Estimated by a model fitted to DFT

When interstitial Ni next to interstitial O in diamond cubic Si in Fd-3m is calculated with ML-HSE, the E_bind for neutral defects (> 0 is attractive) is 0.36 eV.
We ran surrogate HSE on the Mg-Si pair (Mg_Si–Si_C) in 4H-silicon carbide and found that its E_bind for Mg_Si[0] + Si_C[0] → (Mg_Si–Si_C)[0] (> 0 is attractive) is 1.42 eV.
We ran surrogate HSE on Ti on Hf's site next to interstitial Hf in monoclinic HfO2 in P21/c and found that its E_bind for Ti_Hf[−] + Hf_i[+] → (Ti_Hf–Hf_i)[0] (> 0 is attractive) is 1.58 eV.